Throughout this document, values are a machine-learned model's estimates of what the named functional would produce, not calculations or measurements. Some random noise has been added.

For the binding energy (drop in energy from two distant neutral defects to one neutral pair) for the Pt interstitial directly beside Ag on the Ge sublattice in Ge (Fd-3m), the ML-predicted HSE06 value is 1.6 eV.
Going by ML-predicted HSE06, the neutral complex binding energy for one Ag atom in place of a host Ge atom next to F on the Ge sublattice in SiGe, ordered as zinc blende (the real alloy is random) should be about 2.1 eV.
For Fe at an interstitial site and the Ni_Ti substitutional defect in adjacent positions in the rutile TiO2 lattice, we find the ML-predicted HSE06 neutral-state binding energy to be about 3.1 eV.
Checked the ML-predicted r2SCAN+rVV10 relaxed separation work for the Ag(111)/B-ended TaB2(0001) (aluminium diboride structure) boundary decorated with Zr at a coverage of 0.78 ML (remark: this method has passed no lab check, and failed one on pairs that react) and got 3.5 J/m².
[ML-predicted r2SCAN] The dopant segregation energy for Ga at a site normally held by Si at the plane of contact between Pb (fcc) and Si(111) (remark: an idealized interface) is -0.94 eV.
ML-predicted HSE06 | the nearest-neighbour pair of Mo at an interstitial site and Be occupying one Hf site in monoclinic HfO2 | binding energy (cost of moving the two defects far apart, all species neutral) | about 6.28 eV
In ML-predicted HSE06, the defect-pair binding energy (all species neutral, positive for attraction) associated with the nearest-neighbour pair of Cd on the Ga sublattice and the Re_Ga substitutional defect in wurtzite GaN is 1.64 eV.
For one C atom in an interstitial position and the Au interstitial in adjacent positions in the zinc-blende ZnSe lattice, ML-predicted HSE06 gives the binding energy (separated minus paired, all defects neutral) as 1.70 eV.
The entry for an extra Mn atom between lattice sites at the interface of Mo3Ge on Si(110) (remark: an idealized interface) records the ML-predicted r2SCAN minimum segregation energy (interface minus semiconductor interior, at the most favourable site) as -2.4 eV.
ML-predicted r2SCAN+rVV10 | scheelite-type BaWO4(001) coated with Au(111), with 0.85 ML of S at the boundary (remark: this method failed a lab check: a work of adhesion's change between two substrates) | relaxed film-substrate work of separation | 0.3 J/m2
The ML-predicted HSE06 prediction for the defect binding energy (pair and separate parts all uncharged, positive means bound) of Ni occupying one Si site paired with one Hf atom in place of a host Si atom at nearest-neighbour distance in silicon is 1.5 eV.
Q: What is the ML-predicted HSE06 pairing energy (isolated neutral defects minus neutral pair, positive if bound) for a single Ti interstitial paired with the W_i defect at nearest-neighbour distance in Si (Fd-3m)? A: about 0.71 eV.
The entry for an interstitial Ru atom at the interface of WSi2 on SiGe(001) (remark: an idealized interface) records the ML-predicted r2SCAN interface segregation energy (referenced to the dopant inside the semiconductor, negative if the best interface site attracts it) as -2.52 eV.
The value we adopt for the ML-predicted r2SCAN+rVV10 work of separation (relaxed, with the impurity staying on whichever surface gives the lower energy) of the Y(0001)/δ-MoN-type MoN(10-10) interface after the addition of an amount of C equivalent to 0.25 ML (remark: this method has passed no lab check, and failed one on pairs that react) is 2.5 J/m2.
Going by ML-predicted r2SCAN, the segregation energy (dopant energy at the best interface site minus that inside the semiconductor) for a single Fe interstitial at the plane of contact between Mo2C (ζ-Fe2N type) and SiGe(001) (remark: an idealized interface) should be -2.4 eV.
ML-predicted HSE06 puts the pair binding energy (neutral charge states, negative if unbound) for C occupying one S site as a nearest neighbour of a single Ru adatom in monolayer WS2 at 3.0 eV.
Entry for a pair of adjacent defects in wurtzite GaN comprising O substituting for N and an extra Co atom between lattice sites: ML-predicted HSE06 complex binding energy (sum of the two neutral formation energies minus that of the neutral pair) = 0.79 eV.
